# Properties predicted by machine learning for materials that may not exist (not first-principles results)

formula; symmetry; system; method; remark; result
triclinic SrZr(PO₄)₂; P1̄; Cr-for-Zr substitution (Cr_Zr), in the growth regime where the defect forms most readily; ML-r²SCAN with HSE06 band edges; further charges may be stable; formation energy with Fermi level in mid gap 0.7 eV
cubic Laves phase YNi₂(111)/h-YInO₃(112̄0) stack; -; -; ML-r²SCAN+rVV10 with HSE06 band edges; this method failed a lab check; electron barrier 0.0 eV
orthorhombic Al₃In₂B₃Sb₄P₄; Pmc2₁; P on the In site (P_In); ML-r²SCAN with HSE06 band edges; further charges may be stable; transition level above valence band (0/-1) 0.9 eV
tetragonal Sn; I4₁/amd; dilute Pt dopant; ML-r2SCAN; -; heat of solution from its element -0.5 eV
tetragonal Sr₃Cu₂Sc₂O₅S₂; I4/mmm; -; ML-r2SCAN; -; hole mass 1.5 m_e
Au; -; dilute Bi dopant; ML-r2SCAN; -; heat of solution from its element 0.7 eV
In₂AsP(110)–Hf₃Ge₂ interface; -; -; ML-r²SCAN with HSE06 band edges; this method failed a lab check; electron barrier -0.1 eV
orthorhombic Mg₂HgTe₃(010) surface; Imm2; -; an ML model of the study of adsorption in HSE06+D4 (starting from r²SCAN's structures); -; adsorption energy of CO by HSE06+D4 -0.5 eV
rhombohedral Hf₃O; R3̄c; O vacancy diffusion, path: the easiest; ML-r²SCAN on a learned potential's paths; -; migration barrier 2.4 eV
amorphous Si0.6Ge0.4O2 on GaN; -; -; ML-r²SCAN with hybrid band edges; "a learned potential made the glass; this method failed a lab check"; electron barrier 2.5 eV
Hf4CuC6O15; P1; -; ML-HSE06; -; predicted band gap 2.3 eV
Sr5Co4Te; Immm; (010) surface; ML-r2SCAN; -; work function 2.8 eV
orthorhombic Rb₂ZrSeS₂; Cmcm; -; ML-r²SCAN+rVV10; -; hole mass 0.8 m_e
Y2Al2N3; C2/m; (20-1) surface; ML-r2SCAN; -; work function 3.4 eV
1L Bi₂Te₃/Ni(100) interface; -; -; ML-r²SCAN+rVV10; -; unrelaxed work of separation 2.8 J/m²
amorphous Ge82Sr18 oxynitride with 29% N; -; -; ML-HSE06; a learned potential made the glass; predicted gap with tail states 3.6 eV
K2BaCa2Sn2; R-3m; -; ML-r2SCAN; -; mean electron effective mass 0.4 m_e
cubic TiVRhAl; F4̄3m; T/K = 300; ML-r2SCAN; -; isotopically pure lattice thermal conductivity 19 W/(m K)
Zn2GeO4; Pnma; Zn migration by the interstitial mechanism, charge: 2, path: the easiest; ML-r²SCAN+U on a learned potential's paths; -; migration barrier 0.6 eV
monoclinic Ba₂CeCu₂S₅; C2/m; T/K = 300; ML-r²SCAN+rVV10; -; isotopically pure lattice thermal conductivity 2.6 W/(m K)
monoclinic Na₃Cd₂SbO₆(131) surface; C2/m; -; ML-r2SCAN; -; surface energy 0.7 J/m2
CaCoIn2; Cmcm; -; ML-r2SCAN; -; phonon-limited resistivity at 300 K 32 μΩ cm
tetragonal BaTe₂(100)/monoclinic LuNbO₄(110) heterostructure; -; -; ML-r²SCAN+rVV10 with HSE06 band edges; -; valence offset (film less substrate) 3.5 eV
Ga2SeS2; Cc; -; ML-r2SCAN; -; predicted band gap 2.1 eV
orthorhombic SrLa₂Te₄; Cmcm; -; ML-DD-r²SCANH with spin-orbit coupling; -; predicted band gap 1.5 eV
amorphous Si49Y33Ta18 oxide; -; -; ML-r2SCAN; a learned potential made the glass; formation energy -3.2 eV/atom
orthorhombic SnS(100) on top of rhombohedral YOF(0001); -; -; ML-r²SCAN+rVV10; this method failed a lab check; work of separation 0.3 J/m²
Zr; P63/mmc; dilute Pd solute; ML-r2SCAN; -; heat of solution from its element -0.5 eV
orthorhombic Si₇Se₄S₁₀(101) surface; Ibam; from the bulk band edges; ML-r²SCAN+rVV10; -; ionization energy 6.2 eV
Ca2Rh5Sn4; Fmmm; (010) surface; ML-r2SCAN; -; work function 3.5 eV
Ba₀.₆Hf₀.₄O₁.₄/Ge interface; -; -; ML-r²SCAN with hybrid band edges; "a learned potential made the glass; this method failed a lab check"; electron barrier 2.4 eV
1L SnS₂/Rh(111) interface; -; -; ML-r²SCAN+rVV10 with HSE06 band edges; this method failed a lab check; electron barrier 0.4 eV